Rough figures, taken from calculations and perturbed at random.

The approximate HSE06 metastable trap depth E_c − E_t (2+/3+) for N on O's site next to a vacancy of Ga in β-Ga2O3 (C2/m) (remark: N_O–v_Ga can rearrange into a lower defect) is 1.75 eV.
For a system consisting of the gallium-scandium pair (GaZr–ScZr) in monoclinic zirconium dioxide (P21/c), the approximate HSE06 metastable trap depth E_c − E_t (2-/-) is about 3.76 eV.
For the fluorine-hafnium pair (FO–HfY) in cubic yttria, we find the approximate HSE06 metastable trap depth E_c − E_t (+/2+) to be 0.39 eV.
The approximate HSE06 value of the metastable trap depth E_c − E_t (0/+) for the phosphorus-hydrogen pair (P(Si)–H(i)) in 3C-silicon carbide is 1.04 eV.
The approximate HSE06 metastable trap depth E_c − E_t (2+/3+) for C on O's site next to N on O's site in HfO2 (Pca21) is about 3.53 eV.
The predicted metastable trap depth E_c − E_t (0/+) for the vacancy-hydrogen pair (V(N)–H(i)) in hexagonal boron nitride, using approximate HSE06, is 4.12 eV.
As for the fluorine-vacancy pair (FO–VZr) in monoclinic zirconium dioxide (remark: F_O–v_Zr can rearrange into a lower defect), the metastable trap depth E_c − E_t (3-/2-) with approximate HSE06 comes out at 3.89 eV.
What does approximate HSE06 give for the metastable trap depth E_c − E_t (2+/3+) of C on O's site next to F on O's site in alpha-quartz SiO2 (P3221) (remark: the host may rearrange around C_O–F_O(+3); C_O–F_O(+3) may not be converged)? 6.46 eV.
The short answer is that the approximate HSE06 metastable trap depth E_c − E_t (0/+) for the germanium-silicon pair (Ge(Si)–Si(i)) in silicon-I is 0.47 eV.
Question: For the calcium-sulfur pair (CaHf–SO) in monoclinic hafnia, what is the metastable trap depth E_c − E_t (+/2+) in approximate HSE06? Answer: 3.37 eV.
System: the nitrogen-sodium pair (NO–NaMg) in B1 magnesia; functional: approximate HSE06; metastable trap depth E_c − E_t (0/+): 6.3 eV.
The approximate HSE06 result for the metastable trap depth E_c − E_t (-/0) of the gallium-silicon pair (GaAl–SiAl) in wurtzite aluminum nitride is 0.2 eV.
The approximate HSE06 result for the metastable trap depth E_c − E_t (2+/3+) of the arsenic-nitrogen pair (AsGe–NO) in argutite (germania) is 3.19 eV.
At the approximate HSE06 level, the metastable trap depth E_c − E_t (-/0) for the gallium vacancy (VGa) in InGaZnO4 (IGZO) (P2/m, ordered alloy) (remark: the host may rearrange around v_Ga(0); v_Ga can rearrange into a lower defect) is about 1.22 eV.
Here the metastable trap depth E_c − E_t (3-/2-) for the vacancy-hydrogen pair (V(O)–H(i)) in wurtzite beryllia is given by approximate HSE06 as about 1.21 eV.
